Calculated results with some random noise added

antiferrodistortive strontium titanium oxide, complex of a Mg atom occupying a Ti lattice site and a Sc atom occupying a Ti lattice site
functional: approximate HSE06
remark: sensitive to the host's soft mode; the perfect host can distort, which the reference lacks; Mg_Ti–Sc_Ti(-1) has rearranged away from the named sites; the host may rearrange around Mg_Ti–Sc_Ti(-1)
trap level E_t − E_v (-/3-): 0.5 eV

baddeleyite-type hafnium dioxide, complex of a Sc atom occupying a Hf lattice site and an Y atom occupying a Hf lattice site
functional: approximate HSE06
remark: the host may rearrange around Sc_Hf–Y_Hf(+1)
trap level E_t − E_v (+/0): 0.44 eV

alpha-aluminium oxide (space group #167), complex of a Hf atom occupying an Al lattice site and a vacancy on the O sublattice
functional: approximate HSE06
trap level E_t − E_v (2-/3-): 7.91 eV

wurtzite AlN (space group P63mc), Y on Al's site next to Y on Al's site
functional: approximate HSE06
trap level E_t − E_v (+/0): 0.18 eV

cubic Sc2O3 (space group Ia-3), Al on Sc's site next to a vacancy of O
functional: approximate HSE06
trap level E_t − E_v (2+/+): 3.77 eV

HfSiO4 (space group I41/amd), Al on Si's site next to P on Si's site
functional: approximate HSE06
remark: Al_Si–P_Si(-2) has rearranged away from the named sites
trap level E_t − E_v (0/2-): 5.96 eV

monoclinic gallia, complex of a C atom occupying an O lattice site and a vacancy on the O sublattice
functional: approximate HSE06
trap level E_t − E_v (0/2-): 3.71 eV

alpha-quartz SiO2 (space group P3221), P on Si's site next to a vacancy of O
functional: approximate HSE06
remark: P_Si–v_O(-3) is lower with its parts further apart; P_Si–v_O(-3) may not be converged; at or just beyond a band edge in HSE06
trap level E_t − E_v (-/3-): 7.93 eV

silicon (Si), complex of substitutional C and Na in an interstitial position
functional: approximate HSE06
remark: the host may rearrange around C_Si–Na_i(-1)
trap level E_t − E_v (+/-): 0.62 eV

wurtzite ZnO (space group P63mc), N on O's site next to Na on Zn's site
functional: approximate HSE06
trap level E_t − E_v (2+/-): 1 eV

molybdenite (molybdenum(IV) sulfide) (space group #194), complex of a Nb atom occupying a Mo lattice site and a vacancy on the Mo sublattice
functional: approximate HSE06
trap level E_t − E_v (-/2-): 0.15 eV

rhombohedral LaAlO3 (space group R-3c), F on O's site next to a vacancy of La
functional: approximate HSE06
trap level E_t − E_v (0/-): 0.06 eV

4H-silicon carbide, complex of a Cl atom occupying a C lattice site and a P atom occupying a Si lattice site
functional: approximate HSE06
remark: Cl_C–P_Si(+4) may not be converged
trap level E_t − E_v (4+/3+): 0.34 eV

magnesia (MgO), complex of a N atom occupying an O lattice site and a Na atom occupying a Mg lattice site
functional: approximate HSE06
remark: N_O–Na_Mg(+4) may not be converged
trap level E_t − E_v (4+/3+): 0.13 eV